## Ta(110) deposited on Y2Si2O7(110)
ML-r2SCAN+rVV10 results
remark: this method failed a lab check
work of separation W_sep: 1.5 J m⁻²

## film of BeAu on 4H-SiC(000-1)
ML-r2SCAN with HSE06 band edges results
remark: this method failed a lab check
n-type barrier height: 1.9 eV